Neural-network predictions for known or invented materials (not calculations)

- cubic AcH2(110) deposited on cubic AlAs(110): ML-r2SCAN+rVV10 with HSE06 band edges (remark: this method failed a lab check) n-type Schottky barrier 0.52 eV
- cubic Fe3Al(100) deposited on cubic CdSe(110): ML-r2SCAN+rVV10 with HSE06 band edges (remark: this method failed a lab check) n-type Schottky barrier -0.20 eV
- trigonal Co2AlSi2(01-11) deposited on cubic KTaO3(110): ML-r2SCAN+rVV10 with HSE06 band edges (remark: this method failed a lab check) n-type Schottky barrier -0.29 eV
- cubic PdAs2(100) deposited on cubic AlAs(110): ML-r2SCAN+rVV10 with HSE06 band edges (remark: this method failed a lab check) n-type Schottky barrier 1.03 eV